Note: every value here is a machine-learned estimate of the named method's result; none was calculated or measured. Some random noise has been added.

Method: ML-predicted r2SCAN; property: relaxed film-substrate work of separation; structure: the interface between RuAl(110) and B-ended aluminium diboride-type ZrB2(0001) containing H impurities at 1.3e15 cm⁻² (remark: not checked against measurements); value: 1.64 J/m2.
The solute segregation energy (energy with the dopant at its preferred interface site less that with it in the semiconductor) that ML-predicted r2SCAN assigns to a single Zn atom replacing Si at the interface of SiGe(001) with an overlayer of ZrGe (remark: an idealized interface) is -0.8 eV.
The entry for an extra Pd atom between lattice sites immediately neighbouring one La atom in place of a host Al atom in AlAs (F-43m) records the ML-predicted HSE06 pair binding strength (energy by which the neutral pair lies below its separate neutral constituents) as 0.44 eV.
The table lists the ML-predicted r2SCAN segregation energy (final minus initial energy as the dopant leaves the semiconductor interior for the best interface site) for an extra Pd atom between lattice sites at the interface of NbSi2 (CrSi2 type) on SiGe(001) (remark: an idealized interface) as about -1.7 eV.
In the case of the 1NN complex of one W atom in place of a host Ge atom with the Cd_Ge substitutional defect in SiGe, the neutral complex binding energy from ML-predicted HSE06 is 0.67 eV.
